Q: What does ML-r2SCAN+rVV10 give for the Zn(0001)/B-terminated rhenium diboride-type ReB<sub>2</sub>(0001) interface (remark: this method failed a lab check)?
A: The work of separation (WoS) is 1.08 J/m^2.

Task: estimate the ML-r2SCAN+rVV10 result for P-62m Pt<sub>2</sub>Ge(10-10) on an Im-3m Li(100) substrate (remark: this method failed a lab check).
Answer: work of interfacial separation 2.99 J/m^2

Q: What does ML-HSE06, on the structure from r2SCAN+U give for Mn<sub>2</sub>CoO<sub>5</sub> (Pm)?
A: The ion-clamped dielectric constant is 6.59.

Task: estimate the ML-HSE result for the (110) surface of PoO2 (Fd-3m) (from the bulk band edges).
Answer: ionization energy 6.21 eV

Q: What does ML-r²SCAN give for a neutral missing nitrogen atom (v<sub>N</sub>) in La<sub>11</sub>Ac<sub>4</sub>Na<sub>4</sub>C<sub>4</sub>N<sub>11</sub> (P4<sub>1</sub>) (under nitrogen-rich conditions)?
A: The ΔE<sub>f</sub> is 2.01 eV.

Task: estimate the ML-r²SCAN result for a CoTi electrode on ZrO<sub>2</sub> (remark: a learned potential made the glass; this method failed a lab check).
Answer: effective gate work function φ<sub>m</sub>,eff 3.85 eV

Task: estimate the ML-r2SCAN+rVV10 result for Zr<sub>6</sub>B<sub>4</sub>Te<sub>3</sub>Se<sub>9</sub>O<sub>6</sub> (P2<sub>1</sub>/m).
Answer: E<sub>form</sub> -1.80 eV per atom

Task: estimate the ML-r2SCAN+rVV10 with HSE06 band edges result for the Pmc2<sub>1</sub> AlInN<sub>2</sub>(100) [wurtzite (11-20)]/F-43m VFeSb(110) interface.
Answer: valence band lineup (AlInN<sub>2</sub> measured from VFeSb) -1.29 eV

Task: estimate the ML-HSE result for a fluorine atom occupying an oxygen lattice site (F<sub>O</sub>) in Ga<sub>2</sub>AuLiO<sub>4</sub> (P-3m1) (remark: further charges may be stable).
Answer: (+/0) charge transition level above the VBM 1.81 eV

Q: What does ML-r2SCAN+rVV10 give for the Bi(0001)/MnP-type NiGe(011) interface (remark: this method failed a lab check)?
A: The work of separation (WoS) is 0.84 J/m^2.

Q: What does ML-r2SCAN+rVV10 give for amorphous 55.8In<sub>2</sub>O<sub>3</sub>-10.8Al<sub>2</sub>O<sub>3</sub>-20SnO<sub>2</sub>-13.3SiO<sub>2</sub> (mol%) (remark: a learned potential made the glass)?
A: The Young's modulus E is 110 GPa.

Q: What does ML-r2SCAN+rVV10 give for the (12-35) facet of GdFrSe<sub>2</sub> (R-3m)?
A: The ionization energy is 4.30 eV.

Task: estimate the ML-r2SCAN+rVV10 result for LaPd2Sb2 (P21/m).
Answer: E<sub>form</sub> -0.95 eV per atom

Task: estimate the ML-r2SCAN+rVV10 result for the Pt(001)/S-terminated 211 MAX-type Ti<sub>2</sub>SC(0001) interface (remark: this method failed a lab check).
Answer: work of separation (WoS) 2.35 J/m^2

Q: What does ML-r2SCAN+rVV10 give for CSO<sub>3</sub>BrF<sub>3</sub> (P2<sub>1</sub>/c)?
A: The E<sub>form</sub> is -1.24 eV per atom.

Q: What does ML-r²SCAN give for Mn<sub>5</sub>Te<sub>8</sub> (F-43m)?
A: The predicted VBM–CBM gap is 0.00 eV.

Task: estimate the ML-r2SCAN+rVV10 result for Pd<sub>2</sub>S (P2<sub>1</sub>2<sub>1</sub>2).
Answer: plasma frequency ω<sub>p</sub> 2.22 eV

Task: estimate the ML-r2SCAN with HSE06's shift result for amorphous 61.3SiO<sub>2</sub>-22.7Al<sub>2</sub>O<sub>3</sub>-16CaO (mol%) (remark: a learned potential made the glass; this method failed a lab check).
Answer: predicted optical band gap E<sub>g</sub> from the Tauc plot 6.55 eV

Task: estimate the ML-DD-RSH-CAM result for a titanium atom occupying an aluminum lattice site (Ti<sub>Al</sub>) in Al<sub>2</sub>Ca<sub>3</sub>P<sub>4</sub> (C2/c) (remark: further charges may be stable).
Answer: (+/0) charge transition level above the VBM 0.83 eV

Task: estimate the ML-HSEsol result for Cs5PS4F2 (Amm2).
Answer: E<sub>form</sub> -1.67 eV per atom

Task: estimate the ML-r2SCAN with HSE06 band edges result for TiAl<sub>3</sub> on a β-Ga<sub>2</sub>O<sub>3</sub>(100) substrate (remark: this method failed a lab check).
Answer: n-type Schottky barrier 0.01 eV

Q: What does ML-r²SCAN give for cubic TaGeMo2W3 (Fm-3m)?
A: The predicted VBM–CBM gap is 0.00 eV.

Task: estimate the ML-r2SCAN+rVV10 result for Fm-3m Ar(110) on P42/mnm GeO2(110) (remark: this method failed a lab check).
Answer: work of interfacial separation 0.15 J/m^2

Q: What does ML-r2SCAN+rVV10 give for Fd-3m YRh<sub>2</sub>(100) on a Fm-3m HoAs(100) substrate (remark: this method failed a lab check)?
A: The work of interfacial separation is 2.25 J/m^2.